Surrogate-model predictions

Compound; Method; Remark; Work of separation [J/m²]
WC(11-20)/K2HgO2(110) interface; surrogate r²SCAN+rVV10; this method failed a lab check: work of separation; 2.43